* trigonal Ca₃Dy₃Ga₂Sn₈ in P3: ML-r²SCAN bulk modulus 53 GPa